Surrogate-model predictions for known or invented materials (not calculations):

Ag(001)/Ti-terminated TiB2(0001) was studied in ML-r2SCAN+rVV10 (remark: this method failed a lab check), where its reversible work per unit area to separate the interface into two free surfaces equals 3.33 J m-2.
Zn(0001)/rutile-structured GeO2(100) was studied in ML-r2SCAN+rVV10 (remark: this method failed a lab check), where its reversible work per unit area to separate the interface into two free surfaces equals 0.44 J m-2.
Within ML-r2SCAN+rVV10, Mo(110)/N-terminated Ta2N(0001) (remark: this method failed a lab check) is found to have a reversible work per unit area to separate the interface into two free surfaces of 4.15 J m-2.
Ni(111) on Ti-ended TiB2(0001) (aluminium diboride structure) was studied in ML-r2SCAN+rVV10 (remark: this method failed a lab check), where its reversible work per unit area to separate the interface into two free surfaces equals 5.57 J m-2.
Within ML-r2SCAN+rVV10, Bi(0001)/CoSi2(110) (remark: this method failed a lab check) is found to have a reversible work per unit area to separate the interface into two free surfaces of 1.10 J m-2.
Within ML-r2SCAN+rVV10, Fe(110)/Ti-terminated Ti5Si3(10−11) (remark: this method failed a lab check) is found to have a reversible work per unit area to separate the interface into two free surfaces of 3.89 J m-2.
Within ML-r2SCAN+rVV10, Pt(111)/NaTaO3(001) (remark: this method failed a lab check) is found to have a reversible work per unit area to separate the interface into two free surfaces of 0.97 J m-2.
Within ML-r2SCAN+rVV10, Cu(001)/WSi-terminated W5Si3(110) (remark: this method failed a lab check) is found to have a reversible work per unit area to separate the interface into two free surfaces of 3.89 J m-2.
Within ML-r2SCAN+rVV10, AgMg(110)/SrVO3(110) (remark: this method failed a lab check) is found to have a reversible work per unit area to separate the interface into two free surfaces of 1.22 J m-2.
Sb(0001) on Hf-ended SrHfO3(010) (orthorhombic perovskite structure) was studied in ML-r2SCAN+rVV10 (remark: this method failed a lab check), where its reversible work per unit area to separate the interface into two free surfaces equals 0.43 J m-2.
Within ML-r2SCAN+rVV10, Pd(111) on Ta-ended TaN(0001) (ε-TaN structure) (remark: this method failed a lab check) is found to have a reversible work per unit area to separate the interface into two free surfaces of 5.85 J m-2.
TiN(001)/MgWO4(010) was studied in ML-r2SCAN+rVV10 (remark: this method failed a lab check), where its reversible work per unit area to separate the interface into two free surfaces equals 0.81 J m-2.
Within ML-r2SCAN+rVV10, Be(0001) on LiF(001) (rock salt structure) (remark: this method failed a lab check) is found to have a reversible work per unit area to separate the interface into two free surfaces of 0.23 J m-2.
Within ML-r2SCAN+rVV10, Re(0001)/Mo-terminated Mo3Si(001) (remark: this method failed a lab check) is found to have a reversible work per unit area to separate the interface into two free surfaces of 4.53 J m-2.
Within ML-r2SCAN+rVV10, Bi(0001)/rutile-structured SiO2(100) (remark: this method failed a lab check) is found to have a reversible work per unit area to separate the interface into two free surfaces of 0.22 J m-2.
Ir(001) on C-ended MoC(0001) (tungsten carbide structure) was studied in ML-r2SCAN+rVV10 (remark: this method failed a lab check), where its reversible work per unit area to separate the interface into two free surfaces equals 6.35 J m-2.